Surrogate-model predictions.

CeCl3F (space group C2/m, No. 12)
functional: ML-r2SCAN with spin–orbit coupling
valence-band spin-splitting constant: 0.000 eV Å

SrOsIn6 (space group C2/m, No. 12)
functional: ML-r²SCAN
C13: 37 GPa

Cr2Ni3 (space group I4/mmm, No. 139)
functional: ML-r²SCAN
density of states at the Fermi level: 0.9 per eV per atom

AcCoSeO6 (space group P-1, No. 2), 300 K
functional: ML-r2SCAN+U
frequency below which phonons contribute 90% of κ_L: 242 cm⁻¹

Ca3In2 (space group C2/c, No. 15)
functional: ML-r²SCAN
interband ε_2 averaged over 800–2500 nm: 31

In6Ga4As5P5 (space group P2/m, No. 10), 300 K
functional: ML-r2SCAN+rVV10
median relaxation time τ of the heat carriers: 74 ps

InSI (space group Pnma, No. 62)
functional: ML-r2SCAN+rVV10
E-modulus: 26 GPa

Ca5Zn2Bi5 (space group C2/m, No. 12)
functional: ML-r2SCAN+rVV10
rms Fermi velocity ⟨v_F²⟩^(1/2): 4.4 ×10⁵ m/s

La2OS2 (space group Ibam)
functional: ML-r2SCAN+rVV10
electron density-of-states effective mass: 0.5 m0

CaMnNpO5 (space group P-1)
functional: ML-r2SCAN+U shifted to the HSE06 gap
coefficient of direct absorption for 589 nm light: 0 per μm

V3TaN (space group Pm-3m)
functional: ML-r²SCAN
wavelength of the reflectance dip: 512 nm

YGa2FeGe (space group I4mm)
functional: ML-r²SCAN
lowest-energy plasmon: 15 eV

Ca2Sc2Ti2Ag3Pt8Au3 (space group Pmmn, No. 59)
functional: ML-r²SCAN
spectral reflectance R(λ) at 633 nm: 57 %

NRu6Zn5 (space group Immm, No. 71)
functional: ML-r²SCAN
lowest-energy plasmon: 18 eV

GaAlP2 (space group R3m, No. 160), point defect Mg_Ga
functional: ML-HSE
remark: further charges may be stable
(0/−) charge transition level below the CBM: 2.2 eV

Ru6ZnGa5 (space group Immm, No. 71)
functional: ML-r²SCAN
elastic anisotropy index Aᵁ: 0.22